To the reader: each result here is what a machine-learned model estimates the named functional would give, not a calculation or measurement. Some random noise has been added.

Evaluating the attachment energy (one extra neutral interstitial joining a neutral cluster, positive if bound) for Co at an interstitial site added to the dopant-decorated vacancy Be3V in diamond cubic Si (Fd-3m) with ML-predicted HSE06 hybrid DFT gives about 2.1 eV.
With ML-predicted HSE06 hybrid DFT, the binding energy (positive if they attract) (between neutral defects) for Ga on Si's site next to Mg on Si's site in zinc-blende SiGe (F-43m, an ordered alloy) is about -0.1 eV.
Going by ML-predicted HSE06 hybrid DFT, the association energy (isolated defects minus complex) for neutral pair from neutral constituents for Nb on Ge's site next to interstitial F in zinc-blende SiGe (F-43m, an ordered alloy) should be about 2.13 eV.
In the case of a Nb interstitial defect paired with an Au interstitial defect in zinc-blende Si0.5Ge0.5 (an ordered alloy), the binding energy (positive if they attract) (between neutral defects) from ML-predicted HSE06 hybrid DFT is 0.9 eV.
The table lists the ML-predicted HSE06 hybrid DFT interstitial-to-cluster binding energy for a single O interstitial bound to the vacancy-dopant cluster B4V in Ge (germanium) (remark: all defects neutral) as 2.8 eV.
The ML-predicted HSE06 hybrid DFT complex binding energy (> 0 is attractive) for neutral defects for a defect pair of interstitial Na and substitutional Ba in diamond-cubic Ge (Fd-3m, #227) is about 1.97 eV.
Density functional theory with ML-predicted HSE06 hybrid DFT puts the trapping energy (energy released when the neutral cluster binds one more neutral interstitial) for the complex formed when a single O interstitial joins the vacancy-centred Mg4V cluster in Ge (germanium) at 5.2 eV.
Our ML-predicted HSE06 hybrid DFT estimate of the full dissociation energy (cost of separating the cluster into a vacancy and individual dopants, all neutral) for a vacancy whose nearest neighbours include one In and three S in diamond cubic Si is about 9.2 eV.
What does ML-predicted HSE06 hybrid DFT give for the Eb (neutral pair from neutral constituents, positive means attraction) of interstitial C paired with Ga replacing Si in zinc blende SiGe (an ordered alloy)? 0.33 eV.
According to ML-predicted HSE06 hybrid DFT, the full dissociation energy (cost of separating the cluster into a vacancy and individual dopants, all neutral) for a cluster of three Zn and one Mg substituted next to a vacancy in diamond cubic silicon (Fd-3m, #227) equals 6.8 eV.
